Estimates, from a fitted model

Columns: ML-estimated band gap [electron volts]; ML-estimated energy of formation [eV per atom]; ML-estimated elastic modulus [gigapascals]; ML-estimated average volume per atom [Å³]
Cu$_{1.92}$O$_{0.78}$N$_{0.255}$As$_{0.045}$ | 2.0 -0.34 55 12.8
Mg$_{2}$TaN$_{3}$ | 2.4 -1.32 292 10.6
monoclinic Na$_{0.07}$K$_{0.93}$AsSe$_{2}$ (Cc) | 1.8 -0.67 21.4 30
InSb0.3P0.7 | 0.8 -0.27 74 28
AgI$_{0.95}$Br$_{0.05}$ | 2.7 -0.31 16.2 33
BiI$_{0.13}$SeCl$_{0.87}$ | 1.5 -0.61 32.7 28
Ge$_{4}$Rb$_{10}$S$_{17}$Zn$_{4}$ | 3.3 -1.15 27.3 28
ScLiS$_{2}$O$_{6}$ | 5.8 -2.21 55 13.5
RbPbI2Br | 2.1 -1.14 18.4 41
Cd$_{2}$GaAgSe$_{4}$ | 1.4 -0.60 46.4 26
HfAg$_{2}$Te$_{3}$ | 0.51 -0.53 43.4 27
Al0.95In0.05Sb | 1.6 -0.24 74 29
Na$_{2}$CdGeS$_{4}$ | 2.9 -0.95 32.9 24
orthorhombic Rb$_{2}$CoCuSe$_{4}$ (Fddd) | 1.1 -0.73 26.1 28
TbYO$_{3}$ | 5.4 -3.89 189 14.4
Cs0.92Rb0.08InTe2 | 2.0 -0.83 20.4 42
Ni0.06C0.94 | 2.4 0.17 297 8.7
Bi$_{2}$S$_{5.52}$As$_{0.48}$O$_{21}$ | 4.2 -1.38 53 13.4
K$_{2}$Al$_{3}$AgSe$_{6}$ | 2.8 -1.16 32.2 27
Sn2PtO4 | 1.8 -1.58 161 13.4
Cs3LaBr3.6F2.4 | 6.0 -2.77 20.6 35
C$_{0.7}$Ga$_{0.3}$SeBr$_{7}$ | 2.5 -0.23 11.5 33
RbAgS$_{4}$ | 2.2 -0.47 23.9 26
Sr$_{4}$Pt$_{0.2}$Pd$_{0.8}$Zr$_{3}$O$_{12}$ | 2.5 -3.18 209 13.4
LiNdS3O8 | 5.1 -2.06 54 13.8
Sb$_{0.8}$As$_{1.2}$Te$_{3}$ | 0.49 -0.08 47.2 30
MnGa$_{2}$PbS$_{4.99}$Se$_{0.01}$ | 2.4 -0.83 54 23
Eu$_{2}$S$_{2.4}$Se$_{0.6}$ | 1.5 -2.12 74 24
Ga0.832In0.168As0.1Sb0.9 | 0.56 -0.21 76 29
tetragonal Gd$_{0.04}$Bi$_{0.96}$VO$_{4}$ (I4$_{1}$/amd) | 2.7 -2.01 93 14.2
AgHgSbTe$_{3}$ | 0.42 -0.14 33.4 29
tetragonal HfBe$_{2}$Se$_{2}$S$_{2}$ (I4/mmm) | 1.8 -1.30 83 19.5